# Approximate values from a learned model for real and hypothetical materials (not first-principles results)

Hf4O5N2 (space group No. 108) by ML-r2SCAN (remark: without LO-TO splitting) => top optical phonon 806 cm⁻¹
R3m InSe(0001) on Fm-3m CaO(100) by ML-r2SCAN+rVV10 with HSE06 band edges => valence offset (film less substrate) -0.16 eV
GaIn2Sb3 (space group No. 119), indium interstitial by ML-r2SCAN+rVV10 with HSE06 band edges (remark: further charges may be stable) => transition level above valence band (+1/0) 0.36 eV
Ti0.55Al0.45O1.775 glass by ML-r2SCAN+rVV10 (remark: a learned potential made the glass) => formation energy -3.27 eV/atom